Surrogate-model predictions

- monoclinic ZrO2 [P21/c], Na on Zr's site next to Te on O's site: ML-DFT-HSE06 complex binding energy (> 0 is attractive) for (Na_Zr–Te_O) (q = -1) formed from Na_Zr (q = -3) + Te_O (q = +2) 2.67 eV
- orthorhombic Si2N2O [#36], O_N-Cl_O: ML-DFT-HSE06 (remark: shallow levels aren't counted) (2+/0) CTL above the VBM 3.35 eV
- fluorite CaF2, Cu_i-O_F: ML-DFT-HSE06 complex binding energy (> 0 is attractive) for Fermi energy at mid-gap 1.38 eV
- diamond cubic Si [Fd-3m], Sb on Si's site next to interstitial Mn: ML-DFT-HSE06 complex binding energy (> 0 is attractive) for neutral pair from neutral constituents 0.2 eV
- wurtzite GaN [P63mc], C on Ga's site next to interstitial Cu: estimated DFT-HSE06 complex binding energy (> 0 is attractive) for (C_Ga–Cu_i) (q = +3) formed from C_Ga (q = +1) + Cu_i (q = +2) 0.42 eV
- rutile TiO2 [#136], In_Ti-Ga_Ti: estimated DFT-HSE06 complex binding energy (> 0 is attractive) for (Ga_Ti–In_Ti) (q = 0) formed from Ga_Ti (q = 0) + In_Ti (q = 0) 0.51 eV
- α-Al2O3 [R-3c], C on O's site next to Li on Al's site: ML-DFT-HSE06 complex binding energy (> 0 is attractive) for neutral pair from neutral constituents 5.65 eV
- monoclinic ordered Hf0.5Zr0.5O2 [#7], Zn_Hf-Sr_Hf, atomically ordered alloy: estimated DFT-HSE06 complex binding energy (> 0 is attractive) for (Sr_Hf–Zn_Hf) (q = +1) formed from Sr_Hf (q = +1) + Zn_Hf (q = 0) 1.29 eV